Estimates for ideal, clean interfaces

| Compound | Theory | Remark | Result |
|---|---|---|---|
| I4/mmm Rb2HgO2(101) on I4/m CsAgO(110) | ML-estimated r²SCAN+rVV10 | - | work per unit area to separate the interface into two free surfaces 0.46 J/m² |
| YbHg (111)/HoHg (100) stack | ML-estimated r²SCAN+rVV10 | - | work per unit area to separate the interface into two free surfaces 2.36 J/m² |
| discandium carbide (01-11)/germanium (100) stack | ML-estimated r²SCAN+rVV10 | this method failed a lab check: work of separation | work per unit area to separate the interface into two free surfaces 1.96 J/m² |
| palladium diarsenide (110)/Nb3S4 (10-10) stack | ML-estimated r²SCAN+rVV10 | - | work per unit area to separate the interface into two free surfaces 1.43 J/m² |
| Ca2ZnN2 (001)/SrMg2Bi2 (0001) stack | ML-estimated r²SCAN+rVV10 | - | work per unit area to separate the interface into two free surfaces 0.9 J/m² |
| Pt3Sn(111) on Si2N2O(110) (sinoite structure) | ML-estimated r²SCAN+rVV10 | this method failed its lab check | reversible work per unit area to separate the interface into two free surfaces 1.92 J/m² |
| Y(0001) on CoSi(001) (FeSi structure) | ML-estimated r²SCAN+rVV10 | this method has passed no lab check, and failed one on pairs that react | reversible work per unit area to separate the interface into two free surfaces 3.72 J/m² |
| FeNi3 (110)/KHoS2 (10-14) stack | ML-estimated r²SCAN+rVV10 | this method failed a lab check: work of separation | work per unit area to separate the interface into two free surfaces 1.62 J/m² |
| AlInAs2 (112) [zincblende (110)]/germanium (110) stack | ML-estimated r²SCAN+rVV10 | - | work per unit area to separate the interface into two free surfaces 1.98 J/m² |
| iron palladium (101)/zirconium dodecaboride (111) stack | ML-estimated r²SCAN+rVV10 | - | work per unit area to separate the interface into two free surfaces 4.58 J/m² |
| Ibam V6Si5(110) on Fd-3m ScNi2(111) | ML-estimated r²SCAN+rVV10 | - | work per unit area to separate the interface into two free surfaces 4.24 J/m² |
| LaPd3 (100)/palladium diantimonide (100) stack | ML-estimated r²SCAN+rVV10 | - | work per unit area to separate the interface into two free surfaces 2.42 J/m² |